Output of a DFT surrogate for known or invented materials.

[ML-r2SCAN+rVV10] C2H11N2O4P (space group Fdd2): constant-volume specific heat (Cv, 298 K) = 1.22 kJ/(kg K)
[ML-DFT (r2SCAN)] MgAlSiO4Cl (space group C2/c): constant-volume specific heat (Cv, 298 K) = 0.759 kJ/(kg K)
[ML-r2SCAN+U] TiVIrO6 (space group P42nm): constant-volume specific heat (Cv, 298 K) = 0.426 kJ/(kg K)
[ML-r2SCAN+U] BaNi(AsO4)2 (space group P-3): constant-volume specific heat (Cv, 298 K) = 0.457 kJ/(kg K)
[ML-DFT (r2SCAN)] As2CuPd (space group P-3m1): constant-volume specific heat (Cv, 298 K) = 0.299 kJ/(kg K)
[ML-DFT (r2SCAN)] Ag2GaInSe4 (space group I-42m): constant-volume specific heat (Cv, 298 K) = 0.267 kJ/(kg K)
[ML-DFT (r2SCAN)] Ag2Ba4CrO19P4 (space group Cmm2): constant-volume specific heat (Cv, 298 K) = 0.430 kJ/(kg K)
[ML-DFT (r2SCAN)] La3O14Ru2Y3 (space group P4/mmm): constant-volume specific heat (Cv, 298 K) = 0.397 kJ/(kg K)
[ML-DFT (r2SCAN)] GaGd2O7Sb (space group Imma): constant-volume specific heat (Cv, 298 K) = 0.343 kJ/(kg K)
[ML-DFT (r2SCAN)] Cu3S (space group P-31m): constant-volume specific heat (Cv, 298 K) = 0.426 kJ/(kg K)
[ML-r2SCAN+rVV10] CaSi2B2O8 (space group P-1): constant-volume specific heat (Cv, 298 K) = 0.752 kJ/(kg K)
[ML-DFT (r2SCAN)] F22Hf4LiNaNi2 (space group P2/m): constant-volume specific heat (Cv, 298 K) = 0.493 kJ/(kg K)
[ML-r2SCAN+U] Co3Lu4O14Tl (space group P1): constant-volume specific heat (Cv, 298 K) = 0.321 kJ/(kg K)
[ML-r2SCAN+rVV10] GeMgSe2 (space group Pmc21): constant-volume specific heat (Cv, 298 K) = 0.365 kJ/(kg K)
[ML-r2SCAN+rVV10] CaS4Sb2 (space group P1): constant-volume specific heat (Cv, 298 K) = 0.394 kJ/(kg K)
[ML-r2SCAN+U] CoO3Th (space group Pnma): constant-volume specific heat (Cv, 298 K) = 0.311 kJ/(kg K)
[ML-r2SCAN+rVV10] Pt3Rb2Se4 (space group Fmmm): constant-volume specific heat (Cv, 298 K) = 0.201 kJ/(kg K)
[ML-DFT (r2SCAN)] LuS3Y (space group Pnma): constant-volume specific heat (Cv, 298 K) = 0.320 kJ/(kg K)
[ML-r2SCAN+U] BaCu(SO4)2 (space group P-3): constant-volume specific heat (Cv, 298 K) = 0.515 kJ/(kg K)
[ML-DFT (r2SCAN)] CdCu3O4 (space group P3m1): constant-volume specific heat (Cv, 298 K) = 0.445 kJ/(kg K)
[ML-r2SCAN+rVV10] BiAlS (space group P21/m): constant-volume specific heat (Cv, 298 K) = 0.251 kJ/(kg K)
[ML-DFT (r2SCAN)] Al2AsPt4SbSe12 (space group C2/m): constant-volume specific heat (Cv, 298 K) = 0.238 kJ/(kg K)
[ML-r2SCAN+rVV10] BrHIRb (space group Ima2): constant-volume specific heat (Cv, 298 K) = 0.287 kJ/(kg K)
[ML-r2SCAN+U] AlF6Sc (space group R-3): constant-volume specific heat (Cv, 298 K) = 0.862 kJ/(kg K)